Estimates, from a fitted model

For each compound: ML-estimated static dielectric constant; ML-estimated shear modulus μ [GPa]; ML-estimated heat of formation [eV per atom]; ML-estimated total thermal conductivity [W/(cm K)]
NaTaS3, 35, 20.6, -1.17, 0.0113
Sb2SnO6, 20, 57, -1.64, 0.063
Hf0.25Zr0.25Ti0.25Sn0.2Ge0.05O2, 27, 73, -3.16, 0.0261
K3I4Cl, 6.1, 4.89, -1.43, 0.0074
Er3SiAg7O10, 13, 29.6, -1.92, 0.0101
Ba4NdB3O10, 12, 31.6, -3.18, 0.0143
AlZn3PO7, 9, 39.3, -2.45, 0.0269
Be2Eu3I4Br6, 6.5, 8.6, -1.75, 0.0082
Gd2GeO5, 13, 49.2, -3.21, 0.0279
Ca4ErTl3O10, 18, 49.8, -2.36, 0.0174
Sr0.96Ba0.04TaO2N, 90, 125, -2.60, 0.0432
PbTi0.22Sn0.78O3, 150, 51, -1.81, 0.0175
MoBr6, 7.5, 6.7, -0.53, 0.0107
P-3m1 Ba3Nb1.75Sb0.25ZnO9, 40, 68, -2.99, 0.0211
SrSn(SiO3)3, 7.3, 56, -2.97, 0.0271
TaBO3, 10, 82, -2.57, 0.132
Sr2CuGe2O7, 9, 36.9, -2.33, 0.0303
Co4Ni3O9, 11, 63, -1.33, 0.082
YbGd2SbO7, 19, 83, -3.24, 0.0211
TaGa3Se7, 12, 17.1, -0.76, 0.0131
Ba9Gd2Sn12O36, 19, 81, -2.62, 0.0311
BaPr2V6CoO20, 12, 30.4, -2.70, 0.0181
Ba0.8Ca1.2TbNbCe0.018O6.036, 33, 74, -3.42, 0.0181
Y0.22Hf0.78O1.943, 19, 95, -3.87, 0.0228
H0.015Li0.035Ti0.02Ni0.93O, 12, 86, -1.33, 0.136
PbNiTeO6, 13, 63, -1.14, 0.073
CeCoO3, 22, 63, -2.71, 0.0487
NaSb2Se5, 29, 10.9, -0.41, 0.0080
Ca5Co4O12 (#158), 14, 52, -2.20, 0.0270
Zr3Ru4O12, 19, 86, -2.28, 0.054
Ca2VBrO4, 9, 28.5, -2.92, 0.0275
Ce3PtO8 (#225), 22, 66, -2.99, 0.054